Surrogate-model predictions for known or invented materials (not first-principles results):

Q: What does ML-r²SCAN give for the neutral point defect V$_{Zr}$ in Cu$_{3}$Zr$_{3}$Pt$_{2}$ (space group P4/mmm, No. 123) (Zr-rich)?
A: The formation energy is 2.00 eV.

Q: What does ML-r²SCAN give for orthorhombic Ag1 Hf3 N1 (space group Cmcm)?
A: The predicted energy gap is 0.00 eV.